Machine-learning estimates, not calculations

cubic HfC(100) grown on cubic LiZn(100) was studied in ML-r2SCAN+rVV10, where its work of separation W_sep equals 1.68 J m-2. tetragonal V₃B₂(100) grown on tetragonal Ga₂Te₅(121) was studied in ML-r2SCAN+rVV10 (remark: this method failed a lab check: work of separation), where its work of separation W_sep equals 3.12 J m-2. Within ML-r2SCAN+rVV10, cubic BaZrO₃(100) grown on monoclinic Ba₂ZnO₃(001) is found to have a work of separation W_sep of 1.65 J m-2. the interface between K(110) and W₂C(101) was studied in ML-r2SCAN+rVV10 (remark: this method has passed no lab check, and failed one on pairs that react), where its work of separation W_sep equals 1.04 J m-2. Within ML-r2SCAN+rVV10, trigonal PtSe₂(0001) grown on orthorhombic SrV₂O₆(001) (remark: this method failed a lab check: work of separation) is found to have a work of separation W_sep of 0.3 J m-2. cubic Ir(100) grown on WC-type ZrTe(112̄0) was studied in ML-r2SCAN+rVV10, where its work of separation W_sep equals 3.66 J m-2. Within ML-r2SCAN+rVV10, cubic YMg(110) grown on hexagonal TaSi₂(101̄0) is found to have a work of separation W_sep of 2.86 J m-2. Within ML-r2SCAN+rVV10, orthorhombic Nb₅B₆(010) grown on β-WP₂(010) is found to have a work of separation W_sep of 3.84 J m-2. hexagonal Pt₂B(0001) grown on trigonal ZrSe₂(0001) was studied in ML-r2SCAN+rVV10 (remark: this method failed a lab check: work of separation), where its work of separation W_sep equals 0.94 J m-2. orthorhombic SrSn(111) grown on tetragonal MoSi₂(101) was studied in ML-r2SCAN+rVV10, where its work of separation W_sep equals 1.59 J m-2. Within ML-r2SCAN+rVV10, Ni(111) on RuB2(110) (ruthenium diboride structure) (remark: this method has passed no lab check, and failed one on pairs that react) is found to have a work of separation W_sep of 4.35 J m-2. cubic YNiBi(110) grown on antifluorite Na₂O(110) was studied in ML-r2SCAN+rVV10, where its work of separation W_sep equals 1.06 J m-2. Within ML-r2SCAN+rVV10, MoSi2-type TaNi₂(110) grown on CsCl-type TmTl(111) is found to have a work of separation W_sep of 2.95 J m-2. cubic PbTe(100) grown on tetragonal CaO₂(001) was studied in ML-r2SCAN+rVV10, where its work of separation W_sep equals 0.41 J m-2. Pm-3m YPt3(100) on F-43m GaSb(100) was studied in ML-r2SCAN+rVV10 (remark: this method failed a lab check: work of separation), where its work of separation W_sep equals 2.89 J m-2. trigonal Sc₂C(0001) grown on perovskite Ti₃AlN(100) was studied in ML-r2SCAN+rVV10, where its work of separation W_sep equals 2.51 J m-2. rhombohedral KHoS₂(0001) grown on InSe(0001) (P6₃/mmc) was studied in ML-r2SCAN+rVV10, where its work of separation W_sep equals 0.23 J m-2. Within ML-r2SCAN+rVV10, cubic HfRu(111) grown on cubic Pd₁₃Te₃(111) is found to have a work of separation W_sep of 4.91 J m-2. hexagonal NbAu₂(101̄0) grown on rhombohedral La₄Ti₃O₁₂(011̄2) was studied in ML-r2SCAN+rVV10 (remark: this method failed a lab check: work of separation), where its work of separation W_sep equals 2.19 J m-2. Pm-3m TlCl(110) on C2/c Bi2Se3O10(100) was studied in ML-r2SCAN+rVV10, where its work of separation W_sep equals 0.25 J m-2. Within ML-r2SCAN+rVV10, Fm-3m PaN(111) on Cmcm CaAg(111) is found to have a work of separation W_sep of 1.9 J m-2. Within ML-r2SCAN+rVV10, hexagonal WC(101̄0) grown on cubic Ba₂MgWO₆(100) (remark: this method failed a lab check: work of separation) is found to have a work of separation W_sep of 1.29 J m-2. Within ML-r2SCAN+rVV10, delafossite PtCoO₂(011̄2) grown on cubic NiAl(110) is found to have a work of separation W_sep of 2.71 J m-2. Within ML-r2SCAN+rVV10, the interface between Al(001) and PbWO₄(101) (remark: this method failed a lab check: a work of adhesion's change between two substrates) is found to have a work of separation W_sep of 0.7 J m-2.